Within ML-DFT-r2SCAN, CdLaSbO [P4/nmm, no. 129] is found to have an effective hole mass of 0.34 m₀.
Within ML-DFT-r2SCAN, Sn21S20H14F16 [R32, no. 155] is found to have an effective hole mass of 5.7 m₀.
Within ML-r2SCAN+U, SrMo2O14As3 [I-42d, no. 122] is found to have an effective hole mass of 11.1 m₀.
SnIn6CdP8 [F-43m, no. 216] was studied in ML-r2SCAN+rVV10, where its effective hole mass equals 0.55 m₀.
Within ML-DFT-r2SCAN, NbFeRa2O6 [Fm-3m, no. 225] is found to have an effective hole mass of 1.59 m₀.
Within ML-DFT-r2SCAN, AlCsAs2O7 [P-1, no. 2] is found to have an effective hole mass of 6.4 m₀.
CPN3 [R32] was studied in ML-r2SCAN+rVV10, where its effective hole mass equals 1.98 m₀.
TaLi6CsO6 [R-3m, no. 166] was studied in ML-DFT-r2SCAN, where its effective hole mass equals 2.06 m₀.